Estimates, from a fitted model

ML-estimated C_12 [GPa]:
LiDy6FeO11: 92
Ga0.75P0.25: 32.7
ZnBa (Pm-3m): 14.2
LiZnF3 (Pm-3m): 60
Co3Ni11: 155
MnP2: 49.2
Li3BeH5: 5.7
Ni0.68Pt0.32 (Fm-3m): 177
Rb2HgI3: 7.0
ZrC0.846B0.094: 99
Sr9BiB3Sb4O13: 44.3